# Neural-network predictions (not first-principles results)

* In4Si5Hg3S13 in P2_1/c: ML-HSE06 hybrid DFT predicted band gap 1.8 eV
* tetragonal CuAlS2(110)/tetragonal BaSe3(001) heterointerface: ML-r2SCAN+rVV10 with HSE06 band edges valence offset (film less substrate) 0.4 eV